Surrogate-model predictions

Calculations on K(110) on Ti5Si3(10−10) (Mn5Si3 structure) with ML-r2SCAN+rVV10 (remark: this method has passed no lab check, and failed one on pairs that react) yield a reversible work per unit area to separate the interface into two free surfaces of 1.13 J m-2. Calculations on CuAlO₂ (011̄2) [R3̄m]/TiPtGe (100) [F4̄3m] with ML-r2SCAN+rVV10 yield a work per unit area to separate the interface into two free surfaces of 1.52 J m-2. With ML-r2SCAN+rVV10, we obtain for Co (100) [Fm3̄m]/Mo₃Te₄ (112̄0) [R3̄] a work per unit area to separate the interface into two free surfaces of 1.59 J m-2. With ML-r2SCAN+rVV10, we obtain for P63/mmc Ti3SiC2(0001) on P-6m2 MoP(10-10) a work per unit area to separate the interface into two free surfaces of 4.61 J m-2. With ML-r2SCAN+rVV10, we obtain for P-3m1 SnSe2(0001) on P-3m1 MgAl2C2(0001) a work per unit area to separate the interface into two free surfaces of 0.66 J m-2. With ML-r2SCAN+rVV10, we obtain for Nb₄N₅ (001) [I4/m]/TaP (001) [I4₁md] a work per unit area to separate the interface into two free surfaces of 3.48 J m-2. With ML-r2SCAN+rVV10, we obtain for La (001) in contact with corundum-type Ga₂O₃ (112̄0) (remark: this method failed a lab check: a work of adhesion's change between two substrates) a reversible work per unit area to separate the interface into two free surfaces of 3.05 J m-2. Calculations on PtSe₂ (0001) [P3̄m1]/CaMg₂As₂ (0001) [P3̄m1] with ML-r2SCAN+rVV10 (remark: this method failed a lab check: work of separation) yield a work per unit area to separate the interface into two free surfaces of 0.54 J m-2. With ML-r2SCAN+rVV10, we obtain for MgI₂ (0001) [P3̄m1]/BAs (110) [F4̄3m] a work per unit area to separate the interface into two free surfaces of 0.21 J m-2. Calculations on Cmcm BaPd(010) on Cmcm TaB(111) with ML-r2SCAN+rVV10 yield a work per unit area to separate the interface into two free surfaces of 1.47 J m-2. With ML-r2SCAN+rVV10, we obtain for RbGeI₃ (110) [Pm3̄m]/AlInAs₂ (112) [P4̄m2] [zincblende (110)] a work per unit area to separate the interface into two free surfaces of 0.32 J m-2. With ML-r2SCAN+rVV10, we obtain for Ir (111) [Fm3̄m]/Ca (111) [Fm3̄m] a work per unit area to separate the interface into two free surfaces of 3.43 J m-2. With ML-r2SCAN+rVV10, we obtain for Fm-3m Cu(100) on Fm-3m PbSe(100) (remark: this method failed a lab check: work of separation) a work per unit area to separate the interface into two free surfaces of 1.36 J m-2. With ML-r2SCAN+rVV10, we obtain for Cmcm ZrGe2(001) on Fm-3m TiC(100) a work per unit area to separate the interface into two free surfaces of 2.21 J m-2. With ML-r2SCAN+rVV10, we obtain for Y₅Si₃ (0001) [P6₃/mcm]/Bi₃Se₄ (0001) [R3̄m] a work per unit area to separate the interface into two free surfaces of 2.95 J m-2. With ML-r2SCAN+rVV10, we obtain for RbTmO₂ (0001) [R3̄m]/InSe (0001) [R3m] a work per unit area to separate the interface into two free surfaces of 0.28 J m-2. Calculations on Ag₂F (101̄0) [P3̄m1]/NdOCl (001) [P4/nmm] with ML-r2SCAN+rVV10 (remark: this method failed a lab check: work of separation) yield a work per unit area to separate the interface into two free surfaces of 0.8 J m-2. With ML-r2SCAN+rVV10, we obtain for R-3m NaScO2(0001) on R-3c IrF3(01-12) a work per unit area to separate the interface into two free surfaces of 0.93 J m-2. Calculations on Rh (100) [Fm3̄m]/Ba₃Nb₂O₈ (011̄2) [R3̄m] with ML-r2SCAN+rVV10 (remark: this method failed a lab check: work of separation) yield a work per unit area to separate the interface into two free surfaces of 0.99 J m-2. Calculations on Mo₃Te₄ (011̄2) [R3̄]/InP (110) [F4̄3m] with ML-r2SCAN+rVV10 (remark: this method failed a lab check: work of separation) yield a work per unit area to separate the interface into two free surfaces of 0.52 J m-2. Calculations on SrMg (110) [Pm3̄m]/RuAl (111) [Pm3̄m] with ML-r2SCAN+rVV10 yield a work per unit area to separate the interface into two free surfaces of 2.9 J m-2. Calculations on NiAl (110) in contact with Ta-terminated tungsten carbide-type TaN (0001) with ML-r2SCAN+rVV10 (remark: this method has passed no lab check, and failed one on pairs that react) yield a reversible work per unit area to separate the interface into two free surfaces of 4.71 J m-2. Calculations on Co (111) [Fm3̄m]/SnWO₄ (010) [Pnna] with ML-r2SCAN+rVV10 (remark: this method failed a lab check: work of separation) yield a work per unit area to separate the interface into two free surfaces of 0.99 J m-2. Calculations on P4/mmm CoPt(100) on P4/nmm ThOS(001) with ML-r2SCAN+rVV10 (remark: this method failed a lab check: work of separation) yield a work per unit area to separate the interface into two free surfaces of 2.04 J m-2. With ML-r2SCAN+rVV10, we obtain for Co (0001) in contact with La-terminated La₂SiO₅ (010) (remark: this method failed a lab check: a work of adhesion's change between two substrates) a reversible work per unit area to separate the interface into two free surfaces of 1.16 J m-2. Calculations on MgGeP₂ (001) [I4̄2d]/BiInO₃ (010) [Pna2₁] with ML-r2SCAN+rVV10 yield a work per unit area to separate the interface into two free surfaces of 1.7 J m-2. With ML-r2SCAN+rVV10, we obtain for Dy (0001) [P6₃/mmc]/Pt₂Te₃ (0001) [R3̄m] a work per unit area to separate the interface into two free surfaces of 2.13 J m-2. Calculations on Hf₃AlN (021) [Cmcm]/SrPd₅ (101̄0) [P6/mmm] with ML-r2SCAN+rVV10 yield a work per unit area to separate the interface into two free surfaces of 4.94 J m-2. With ML-r2SCAN+rVV10, we obtain for Ti₄O₅ (001) [I4/m]/V₅Si₃ (100) [I4/mcm] a work per unit area to separate the interface into two free surfaces of 3.29 J m-2. Calculations on Ir (001) in contact with Nb₂C (011̄2) with ML-r2SCAN+rVV10 (remark: this method has passed no lab check, and failed one on pairs that react) yield a reversible work per unit area to separate the interface into two free surfaces of 4.98 J m-2. With ML-r2SCAN+rVV10, we obtain for BaAg₂ (112) [Imma]/HfSe₃ (001) [P2₁/m] (remark: this method failed a lab check: work of separation) a work per unit area to separate the interface into two free surfaces of 1.23 J m-2. With ML-r2SCAN+rVV10, we obtain for RuAl (110) in contact with YB-terminated YB₂ (112̄1) (remark: this method has passed no lab check, and failed one on pairs that react) a reversible work per unit area to separate the interface into two free surfaces of 3.85 J m-2.